Machine-learning estimates, not calculations

| Formula | Theory | Remark | Work of separation W$_{sep}$ [J/m²] |
|---|---|---|---|
| NiWO$_4$(120) on a Na$_3$AgO$_2$(001) substrate | ML-r2SCAN+rVV10 | - | 0.9 |
| Ti$_2$C(111) on a ZnGa$_2$O$_4$(111) substrate | ML-r2SCAN+rVV10 | this method failed a lab check: work of separation | 4 |
| Ti(0001) coating on RuO$_2$(110) | ML-r2SCAN+rVV10 | this method has passed no lab check, and failed one on pairs that react | 7.17 |
| NiAl(110) coating on Sr$_2$TiO$_4$(001) | ML-r2SCAN+rVV10 | this method failed a lab check: a work of adhesion's change between two substrates | 1.05 |
| P42/mnm RuO2(110) on I4/mmm TaNi2(112) | ML-r2SCAN+rVV10 | - | 4.78 |
| LiPb(10-11) on a NaMgF$_3$(101) substrate | ML-r2SCAN+rVV10 | this method failed a lab check: work of separation | 0.75 |
| Y$_5$Si$_3$(0001) on an Al$_5$C$_3$N(0001) substrate | ML-r2SCAN+rVV10 | this method failed a lab check: work of separation | 1.36 |
| TaGe$_2$(0001) on a MoC(11-20) substrate | ML-r2SCAN+rVV10 | - | 3.76 |
| TaN(10-10) [P-62m] on a Ti$_3$O(10-11) substrate | ML-r2SCAN+rVV10 | - | 4.85 |
| ZrS(001) on a LaGa$_2$(0001) substrate | ML-r2SCAN+rVV10 | - | 1.56 |
| PdTe$_2$(0001) on a BaS$_3$(101) substrate | ML-r2SCAN+rVV10 | this method failed a lab check: work of separation | 0.38 |
| Sc$_2$O$_2$S(0001) on a 6H SiC(0001)A substrate | ML-r2SCAN+rVV10 | - | 3.9 |